LuAg2O4 [P3], at 300 K by ML-r2SCAN -> κ_lat without phonon-isotope scattering 4.9 W m⁻¹ K⁻¹
ScThO4 [No. 187], temperature: 300 by ML-r2SCAN -> r2SCAN-BTE orientationally averaged lattice thermal conductivity at 300 K in the isotopically pure limit 9.3 W m⁻¹ K⁻¹
Co3Rb4F10 [No. 64], T/K = 300 by ML-r2SCAN+U -> κ_lat without phonon-isotope scattering 1.19 W m⁻¹ K⁻¹
RbGaAs [C2/m], at 300 K by ML-r2SCAN+rVV10 -> κ_lat without phonon-isotope scattering 2.55 W m⁻¹ K⁻¹
Mg4VO5 [P63/mmc], temperature: 300 by ML-r2SCAN -> r2SCAN-BTE orientationally averaged lattice thermal conductivity at 300 K in the isotopically pure limit 29.5 W m⁻¹ K⁻¹
LiSmSiO4 [Pnma], at 300 K by ML-r2SCAN -> κ_lat without phonon-isotope scattering 2.55 W m⁻¹ K⁻¹
Er3NdS6 [No. 72], T/K = 300 by ML-r2SCAN -> κ_lat without phonon-isotope scattering 3.24 W m⁻¹ K⁻¹
Zn2HgMgS4 [No. 82], T/K = 300 by ML-r2SCAN -> κ_lat without phonon-isotope scattering 3.3 W m⁻¹ K⁻¹
SnO [No. 146], T/K = 300 by ML-r2SCAN+rVV10 -> κ_lat without phonon-isotope scattering 6.4 W m⁻¹ K⁻¹
CH6ClNO [No. 57], T/K = 300 by ML-r2SCAN -> κ_lat without phonon-isotope scattering 1.75 W m⁻¹ K⁻¹
AlGeAs [No. 14] by ML-r2SCAN+rVV10 -> r2SCAN-BTE orientationally averaged lattice thermal conductivity at 300 K in the isotopically pure limit 29.7 W m⁻¹ K⁻¹
WZnYNaO6 [No. 4] by ML-r2SCAN -> r2SCAN-BTE orientationally averaged lattice thermal conductivity at 300 K in the isotopically pure limit 3.04 W m⁻¹ K⁻¹